## O5 P2 V1 in I41/amd, at 300 K
ML-r2SCAN+U results
median group velocity vg of the heat carriers: 3.49 km/s

## O10 Sc1 U3 in P-1, at 300 K
ML-r2SCAN results
median group velocity vg of the heat carriers: 2.60 km/s

## As1 Nd1 O6 Rh1 in P-31c, at 300 K
ML-r2SCAN+U results
median group velocity vg of the heat carriers: 2.92 km/s

## CuSO4·H2O in P-1, at 300 K
ML-r2SCAN+U results
median group velocity vg of the heat carriers: 2.67 km/s

## Cs5HClF3 in P1, at 300 K
ML-r2SCAN+rVV10 results
median group velocity vg of the heat carriers: 1.31 km/s

## Cr2 O15 Ti6 in P-1, at 300 K
ML-r2SCAN+U results
median group velocity vg of the heat carriers: 4.49 km/s

## As6 Na1 P2 Sc1 in Fdd2, at 300 K
ML-r2SCAN results
median group velocity vg of the heat carriers: 1.76 km/s

## Ag2 Cs1 Fe1 O8 V2 in P-3, at 300 K
ML-r2SCAN+U results
median group velocity vg of the heat carriers: 2.12 km/s

## Mo1 S1 Se3 W1 in P3m1, at 300 K
ML-r2SCAN+rVV10 results
median group velocity vg of the heat carriers: 2.78 km/s

## CrNpOS2 in C2/m, at 300 K
ML-r2SCAN results
median group velocity vg of the heat carriers: 2.41 km/s

## Mg1 Mn3 O7 in R-3, at 300 K
ML-r2SCAN+U results
median group velocity vg of the heat carriers: 4.61 km/s

## Ba6 Br18 Ca2 Hg1 in P-3m1, at 300 K
ML-r2SCAN+rVV10 results
median group velocity vg of the heat carriers: 1.34 km/s